Rough figures, taken from calculations and perturbed at random.

For N migration by the vacancy mechanism in Si (Fd-3m, diamond-cubic, on Si's site, paired with a vacancy of Si, charge 0, unpaired electrons: 1) (remark: The program warned of excitonic_instability at the lowest form or on the highest hop, so an electronic state may not be the lowest), approximate r2SCAN meta-GGA gives the highest saddle-point energy for solute jumps as 3.9 eV.
For the energy of the lowest-lying structure found with net charge -3 and pair distance 4.56 Å, referenced to the closest pair of the Zn vacancy paired with a Li-for-Zn substitution in wurtzite zinc(II) oxide, approximate r2SCAN meta-GGA yields -0.2 eV.
The table lists the approximate HSE06 hybrid DFT migration barrier in the (0 0 1) plane for Ga hopping between interstitial positions in LiTaO$_3$ (lithium tantalate) (R3c, #161, rhombohedral, charge state +3) as 2.25 eV.
For a system consisting of an Y-for-Zr substitution in baddeleyite (zirconium oxide), the approximate PBE0 (0/1−) acceptor level above the valence band is 0.9 eV.
Approximate r²SCAN (Ansatz, unrelaxed) predicts the change in n-type Schottky barrier height for P for Si in the film (site 19, with 7 Ti and 2 Si as neighbours) at a contact of amorphous Ti0.50Si0.50 on Si, wide sample 5 to be about 0.1 eV.
System: a substitutional Sn dopant paired with a substitutional C dopant in diamond cubic silicon; functional: approximate HSE06 hybrid DFT; pairing energy (E$_F$ at the VBM, energy cost of separating the pair): 0.8 eV.
The approximate HSE06 hybrid DFT result for the 3D migration barrier of F hopping between interstitial positions in BAs (boron arsenide) (F-43m, #216, zinc-blende, charge state -1) is 1.16 eV.
System: In substituting for Ge or Si at the Ge/Si(001) heterointerface (at a coverage of 1.69 × 10¹⁴ atoms cm⁻²); functional: approximate HSE06 hybrid DFT; E(impurity in Ge) − E(impurity in Si): -0.6 eV.
The approximate HSE06+SOC conduction band discontinuity ΔE$_c$ (positive if higher in Si$_{0.625}$Ge$_{0.375}$) for the Si/Ge$_{0.375}$Si$_{0.625}$ heterojunction on a (001) Si substrate is -0.03 eV.
As for the O vacancy paired with a Ga-for-Zr substitution in monoclinic zirconium oxide, the energy of the lowest-lying structure found with net charge +1 and pair distance 3.96 Å, referenced to the closest pair with approximate r2SCAN meta-GGA comes out at 1.0 eV.
The approximate r2SCAN meta-GGA data give the E$_f$^vac for Rh-vacancy-assisted migration of Rh-site Mn in Rh (metallic rhodium) (Fm-3m, #225, fcc) as about 2.06 eV.
Here the change in the band discontinuities ΔE$_v$ and ΔE$_c$ (In$_{0.25}$Ga$_{0.75}$N minus GaN) for Sc in place of Ga or In at the interface of In0.25Ga0.75N on GaN(0001) (2.85×10¹⁴ per cm²) (remark: a nearly equal site gives another shift) is given by approximate HSE06 hybrid DFT as about 0.12 eV.
